However they are worded, all statements below give machine-learned estimates of the named method's results, not calculations or measurements. Some random noise has been added.

Within the ML-r2SCAN approximation, the dopant segregation energy (positive if the dopant prefers the semiconductor interior to every interface site) for Cu at an interstitial site at the interface of CoSi2 on Ge(110) (remark: an idealized interface) takes the value -1.3 eV.
For a complex of a single Cr atom replacing Al and the Pd-on-Al substitution at nearest-neighbour separation in θ-Al2O3, the complex binding energy (sum of the two neutral formation energies minus that of the neutral pair) expected from ML-HSE06 is 0.88 eV.
Our ML-r2SCAN+rVV10 estimate of the interfacial work of separation for MgF2(110) (rutile structure) coated with Al(111), with B at 6.3 atoms per nm² at the boundary (remark: this method failed a lab check: a work of adhesion's change between two substrates) is 0.4 J/m².
System: the Mo interstitial trapped by the Si3V cluster in Ge; functional: ML-HSE06; attachment energy (one extra neutral interstitial joining a neutral cluster, positive if bound): 4.2 eV.
Within ML-r2SCAN, the segregation energy per atom (most stable interface position minus a position inside the semiconductor) for an extra Co atom between lattice sites at the junction of CaGe2 and Si(111) (remark: an idealized interface) comes to about -1.0 eV.
